Machine-learning estimates, not calculations

formula & space group & case & method & remark & result \\
\hline
C-type Y$_{2}$O$_{3}$ & - & Ge substituting for Y next to Be at an interstitial site & surrogate HSE & shallow levels aren't counted & (−1/−3) thermodynamic transition level above the valence band edge 5.2 eV \\
diamond cubic Si & - & C at an interstitial site next to Na at an interstitial site & surrogate HSE & - & binding energy for ($\mathrm{C_{i}}$-$\mathrm{Na_{i}}$)[0] from $\mathrm{C_{i}}$[−1] + $\mathrm{Na_{i}}$[+1] (positive = bound) 1.07 eV \\
sapphire (Al$_{2}$O$_{3}$) & - & Zn substituting for Al next to Ni at an interstitial site & ML-HSE & - & binding energy for ($\mathrm{Zn_{Al}}$-$\mathrm{Ni_{i}}$)[0] from $\mathrm{Zn_{Al}}$[−1] + $\mathrm{Ni_{i}}$[+1] (positive = bound) 0.76 eV \\
o-HfO$_{2}$ & Pca2$_{1}$ & Be substituting for Hf next to a vacant Hf site & estimated HSE & shallow levels aren't counted & (0/−1) thermodynamic transition level above the valence band edge 1.58 eV \\
zinc-blende SiC & - & As substituting for Si next to Pt substituting for Si & surrogate HSE & shallow levels aren't counted & (0/−1) thermodynamic transition level above the valence band edge 1.69 eV \\
AlAs & F-43m & interstitial S diffusion, zinc-blende, q = 0 & surrogate r²SCAN & - & migration barrier 1.08 eV \\
HfSiO4 & I41/amd & P on Hf's site next to Sr on Hf's site & surrogate HSE & shallow levels aren't counted & (+2/+1) thermodynamic transition level above the valence band edge 0.12 eV \\
monoclinic ZrO$_{2}$ & - & Ga substituting for Zr next to K at an interstitial site & ML-HSE & - & binding energy for ($\mathrm{Ga_{Zr}}$-$\mathrm{K_{i}}$)[−2] from $\mathrm{Ga_{Zr}}$[−1] + $\mathrm{K_{i}}$[−1] (positive = bound) 0.85 eV \\
wurtzite ZnO & - & Re substituting for Zn next to H at an interstitial site & ML-HSE & shallow levels aren't counted & (+3/+2) thermodynamic transition level above the valence band edge 1.39 eV \\
h-BN & P63/mmc & Al on B's site next to Ti on B's site & ML-estimated HSE & - & binding energy for n-type limit, E$_{F}$ = E$_{c}$ (positive = bound) 0.17 eV \\
α-GaN & - & Hf substituting for Ga next to Li substituting for Ga & estimated HSE & - & binding energy for ($\mathrm{Hf_{Ga}}$-$\mathrm{Li_{Ga}}$)[0] from $\mathrm{Hf_{Ga}}$[+1] + $\mathrm{Li_{Ga}}$[−1] (positive = bound) 0.75 eV \\
beta-Ga$_{2}$O$_{3}$ & C2/m & In substituting for Ga next to Cu at an interstitial site & ML-HSE & - & binding energy for ($\mathrm{In_{Ga}}$-$\mathrm{Cu_{i}}$)[+1] from $\mathrm{In_{Ga}}$[0] + $\mathrm{Cu_{i}}$[+1] (positive = bound) 0.04 eV \\